Formula; Functional; Remark; Result
AlGaN₂ (010) [wurtzite (10-10)] covered by SnO (001); ML-r2SCAN+rVV10 with HSE06 band edges; -; valence band lineup (SnO measured from AlGaN₂) 1.8 eV
P3221 SiO2(10-10) on Pnma NdRhO3(100); ML-r2SCAN+rVV10 with HSE06 band edges; 4f levels left out; valence band lineup (SiO₂ measured from NdRhO₃) -2.7 eV
CuInSe₂ (101) covered by BiCuS₂ (100); ML-r2SCAN+rVV10 with HSE06 band edges; -; valence band lineup (BiCuS₂ measured from CuInSe₂) 0.0 eV
ScAl₃N₄ (010) [wurtzite (11-20)] covered by trigonal GeO₂ (10-10); ML-r2SCAN+rVV10 with HSE06 band edges; -; valence band lineup (GeO₂ measured from ScAl₃N₄) -1.7 eV
Si₂N₂O (110) covered by CaSO₄ (010); ML-r2SCAN+rVV10 with HSE06 band edges; -; valence band lineup (CaSO₄ measured from Si₂N₂O) -1.7 eV
hexagonal BN (0001) covered by InGaAs₂ (112) [zincblende (110)]; ML-r2SCAN+rVV10 with HSE06 band edges; -; valence band lineup (InGaAs₂ measured from BN) 1.8 eV
P3221 SiO2(01-11) on R-3m NaHF2(01-12); ML-r2SCAN+rVV10 with HSE06 band edges; -; valence band lineup (SiO₂ measured from NaHF₂) 0.9 eV
TiO₂ (110) [P4₂/mnm] covered by InSe (0001) [P-6m2]; ML-r2SCAN+rVV10 with HSE06 band edges; -; valence band lineup (InSe measured from TiO₂) 2.4 eV
Y₆WO₁₂ (01-12) covered by CaS (100); ML-r2SCAN+rVV10 with HSE06 band edges; -; valence band lineup (CaS measured from Y₆WO₁₂) 1.6 eV
BaGeF₆ (01-12) covered by Cu₂GeS₃ (010); ML-r2SCAN+rVV10 with HSE06 band edges; -; valence band lineup (Cu₂GeS₃ measured from BaGeF₆) 5.6 eV
P63/mmc MoS2(0001) on R-3m RbNdO2(10-14); ML-r2SCAN+rVV10 with HSE06 band edges; 4f levels left out; valence band lineup (MoS₂ measured from RbNdO₂) -0.1 eV
Fm-3m Mg2Sn(111) on P4mm BaTiO3(210); ML-r2SCAN+rVV10 with HSE06 band edges; -; valence band lineup (Mg₂Sn measured from BaTiO₃) 3.5 eV
BiS₂ (10-1) covered by hexagonal BN (0001); ML-r2SCAN+rVV10 with HSE06 band edges; -; valence band lineup (BN measured from BiS₂) -1.1 eV
SrBi₂O₄ (100) covered by KH (100); ML-r2SCAN+rVV10 with HSE06 band edges; -; valence band lineup (KH measured from SrBi₂O₄) 0.5 eV
SrZn₂As₂ (10-11) covered by orthorhombic SrSiO₃ (100); ML-r2SCAN+rVV10 with HSE06 band edges; -; valence band lineup (SrSiO₃ measured from SrZn₂As₂) -4.4 eV
cubic HfO₂ (111) covered by PbS (111), coincidence cell 2; ML-r2SCAN+rVV10 with HSE06 band edges; -; valence band lineup (PbS measured from HfO₂) 4.0 eV
MgSc₂S₄ (100) covered by Si₃Ge (110) [diamond structure (100)]; ML-r2SCAN+rVV10 with HSE06 band edges; -; valence band lineup (Si₃Ge measured from MgSc₂S₄) 1.9 eV
DyCl₃ (001) covered by TlInTe₂ (110); ML-r2SCAN+rVV10 with HSE06 band edges; 4f levels left out; valence band lineup (TlInTe₂ measured from DyCl₃) 4.1 eV
Sb₂Se₃ (100) covered by cubic CdSe (110); ML-r2SCAN+rVV10 with HSE06 band edges; -; valence band lineup (CdSe measured from Sb₂Se₃) -0.2 eV
I41/amd HfSiO4(100) on P42/mbc SeO2(100); ML-r2SCAN+rVV10 with HSE06 band edges; -; valence band lineup (HfSiO₄ measured from SeO₂) 0.8 eV
GaAs (110) covered by RbErS₂ (10-14), coincidence cell 3; ML-r2SCAN+rVV10 with HSE06 band edges; 4f levels left out; valence band lineup (RbErS₂ measured from GaAs) -1.2 eV
P3121 GeO2(10-10) on F-43m CdTe(110); ML-r2SCAN+rVV10 with HSE06 band edges; -; valence band lineup (GeO₂ measured from CdTe) -3.0 eV
I-42d SiO2(101) on Fm-3m Li2O(111); ML-r2SCAN+rVV10 with HSE06 band edges; -; valence band lineup (SiO₂ measured from Li₂O) -3.2 eV
LaTaO₄ (100) covered by Ba₃P₄ (010); ML-r2SCAN+rVV10 with HSE06 band edges; -; valence band lineup (Ba₃P₄ measured from LaTaO₄) 3.6 eV
MoSe₂ (0001) covered by BeO (10-10); ML-r2SCAN+rVV10 with HSE06 band edges; -; valence band lineup (BeO measured from MoSe₂) -3.1 eV
PrYO₃ (100) [Pnma] covered by cubic SrZrO₃ (100); ML-r2SCAN+rVV10 with HSE06 band edges; 4f levels left out; valence band lineup (SrZrO₃ measured from PrYO₃) 0.0 eV
Fm-3m YN(100) on I41/amd ZrSiO4(100); ML-r2SCAN+rVV10 with HSE06 band edges; -; valence band lineup (YN measured from ZrSiO₄) 3.8 eV
rhombohedral MoS₂ (0001) covered by ScNiSb (110); ML-r2SCAN+rVV10 with HSE06 band edges; -; valence band lineup (ScNiSb measured from MoS₂) 0.9 eV
V₂Se₅ (001) [C2/c] covered by TiO₂ (112) [I4₁/amd]; ML-r2SCAN+rVV10 with HSE06 band edges; -; valence band lineup (TiO₂ measured from V₂Se₅) -2.7 eV
SnO₂ (101) covered by RbErO₂ (0001); ML-r2SCAN+rVV10 with HSE06 band edges; 4f levels left out; valence band lineup (RbErO₂ measured from SnO₂) 2.4 eV
RbI (100) covered by MgV₂O₆ (001); ML-r2SCAN+rVV10 with HSE06 band edges; -; valence band lineup (MgV₂O₆ measured from RbI) -1.6 eV
PbTe (100) covered by TeO₂ (101); ML-r2SCAN+rVV10 with HSE06 band edges; -; valence band lineup (TeO₂ measured from PbTe) -2.5 eV